Within ML-r2SCAN, tetragonal PtIn6Au (P4/mmm) is found to have a compression modulus of 73 GPa.
tetragonal Al8V4Bi2N9 (P4mm) was studied in ML-HSE06, where its predicted band gap equals 0.00 eV.
SrLaZnTl (R3m) was studied in ML-r2SCAN, where its average linear thermal expansion coefficient at room temperature equals 16.6 ×10⁻⁶ K⁻¹.
Within ML-r2SCAN, tetragonal ScZr2Al (001) (I4/mmm) is found to have a vacuum work function of 3.57 eV.
Dy2Cr12P7 (Imm2) was studied in ML-r2SCAN (remark: 4f levels left out), where its predicted band gap equals 0.00 eV.
Within ML-r2SCAN, cubic Cs6BaI8 (110) (Fm-3m) is found to have a specific surface energy of 0.11 J/m2.
Within ML-HSE06+SOC, the InAlN (In content 25%)/ZnO heterojunction, strained to GaN (0001) (remark: this method failed a lab check) is found to have a valence-band edge of In0.25Al0.75N above that of ZnO of -0.27 eV.
Within ML-r2SCAN+rVV10, bilayer MnBi2Te4 (remark: this method failed a lab check) is found to have an ideal work of separation of 0.301 J/m2.